crystal; method; remark; n-type SBH [eV]
Pm-3m ScPt3(110) on I-42d CuGaSe2(110); ML-r2SCAN+rVV10 with HSE06 band edges; this method failed a lab check; 0.6
Co2Si(001) deposited on YF3(010); ML-r2SCAN+rVV10 with HSE06 band edges; this method failed a lab check; 3.8
P63/mmc Re(0001) on Pbam PbZrO3(001); ML-r2SCAN+rVV10 with HSE06 band edges; this method failed a lab check; 0.8
Pd(111) deposited on LiOH(001); ML-r2SCAN+rVV10 with HSE06 band edges; this method failed a lab check; 3.5
WC(11-20) deposited on GdScO3(110); ML-r2SCAN+rVV10 with HSE06 band edges; "this method failed a lab check; 4f levels left out"; 2.5
Nb2Se(100) deposited on Li2AgSb(110); ML-r2SCAN+rVV10 with HSE06 band edges; this method failed a lab check; 0.9
MnPt(001) deposited on Ba3In2O6(001); ML-r2SCAN+rVV10 with HSE06 band edges; this method failed a lab check; -0.3
ScPt(110) deposited on CdGeP2(100) (I-42d); ML-r2SCAN+rVV10 with HSE06 band edges; this method failed a lab check; 0.8
MoC(11-20) deposited on CaO(100); ML-r2SCAN+rVV10 with HSE06 band edges; this method failed a lab check; 1.9
Zr(0001) deposited on MgB7(011); ML-r2SCAN+rVV10 with HSE06 band edges; this method failed a lab check; 0.8
TiH2(101) deposited on BaZnO2(0001); ML-r2SCAN+rVV10 with HSE06 band edges; this method failed a lab check; 0.8
P-6m2 MoC(10-10) on Cmc21 Cs2S3(110); ML-r2SCAN+rVV10 with HSE06 band edges; this method failed a lab check; 1.9
VN(100) deposited on RbHgF3(110); ML-r2SCAN+rVV10 with HSE06 band edges; this method failed a lab check; 0.1
bcc W(110) deposited on ZnAl2O4(110); ML-r2SCAN+rVV10 with HSE06 band edges; this method failed a lab check; 2.3
Fm-3m VN(100) on Cmc21 Y3GaO6(110); ML-r2SCAN+rVV10 with HSE06 band edges; this method failed a lab check; 1.8
Zr9S2(001) deposited on ZrGeO4(001); ML-r2SCAN+rVV10 with HSE06 band edges; this method failed a lab check; 1.2
Co2Si(001) deposited on LiF(100); ML-r2SCAN+rVV10 with HSE06 band edges; this method failed a lab check; 5.6
TiN(100) deposited on BaGeO3(001); ML-r2SCAN+rVV10 with HSE06 band edges; this method failed a lab check; 0.1
R-3m PtTe(0001) on Fm-3m Rb2Te(110); ML-r2SCAN+rVV10 with HSE06 band edges; this method failed a lab check; 1.8
bcc W(110) deposited on Sr2Ta2O7(010); ML-r2SCAN+rVV10 with HSE06 band edges; this method failed a lab check; 0.0
MgAu(100) deposited on PbTe(110); ML-r2SCAN+rVV10 with HSE06 band edges; this method failed a lab check; -0.3
Gd2BiO2(001) deposited on HfSe3(001); ML-r2SCAN+rVV10 with HSE06 band edges; "this method failed a lab check; 4f levels left out"; 0.0
MgAg(111) deposited on YNbO4(010), lattice match 2; ML-r2SCAN+rVV10 with HSE06 band edges; this method failed a lab check; 0.3
Nb3Si(100) deposited on HfSe2(0001); ML-r2SCAN+rVV10 with HSE06 band edges; this method failed a lab check; 0.2
C2/m Nb6C5(110) on P63/mmc AlSe(0001); ML-r2SCAN+rVV10 with HSE06 band edges; this method failed a lab check; 0.4
Nb5Se4(100) deposited on GaS(0001); ML-r2SCAN+rVV10 with HSE06 band edges; this method failed a lab check; 0.3
Fm-3m Ca(110) on Pna21 ZnCl2(110); ML-r2SCAN+rVV10 with HSE06 band edges; this method failed a lab check; 0.6
NbAs(001) deposited on Bi2O2Se(103); ML-r2SCAN+rVV10 with HSE06 band edges; this method failed a lab check; -0.4
P63/mmc Ti(10-11) on I-42m Cu2CdGeTe4(001); ML-r2SCAN+rVV10 with HSE06 band edges; this method failed a lab check; 0.4
Cr2AlC(0001) deposited on Bi2Se3O10(11-1); ML-r2SCAN+rVV10 with HSE06 band edges; this method failed a lab check; 1.5
Nb2Se(100) deposited on CoAl2O4(100); ML-r2SCAN+rVV10 with HSE06 band edges; this method failed a lab check; 2.5
Ti8C5(0001) deposited on BaO(100); ML-r2SCAN+rVV10 with HSE06 band edges; this method failed a lab check; 0.0